ML-r²SCAN+D3 predicts that amorphous Ge18Si19Te38Se25 (remark: a learned potential made the glass) has a formation energy of -0.09 eV/atom.

ML-r²SCAN predicts that Ga3LiSi6 (space group Pmma) has a predicted band gap of 0.06 eV.

ML-r²SCAN gives a-Pb-Sn-O (cation ratio Pb:Sn = 67:33) (remark: a learned potential made the glass) a static dielectric constant of 18.2.

ML-r²SCAN+rVV10 gives the WS2 monolayer/Ag(110) interface a unrelaxed work of separation of 0.70 J/m².